| Crystal | Space group | System | Functional | Result |
|---|---|---|---|---|
| CaFSe2Y | P4/mmm, no. 123 | - | ML-r²SCAN and r²SCAN+rVV10 | clamped-ion dielectric permittivity ε(∞) 5.16 |
| AsBBe9O9 | Pmm2, no. 25 | (152) surface plane | ML-r2SCAN meta-GGA | E_surf 1.33 J m-2 |
| Ba6Hf3P2Pb3S12 | P1, no. 1 | - | ML-HSE06 hybrid DFT | predicted band gap 1.49 eV |
| Re(0001)–Li2O(110) interface | - | - | ML-r²SCAN+rVV10 with HSE06 band edges | n-type Schottky barrier height 3.39 eV |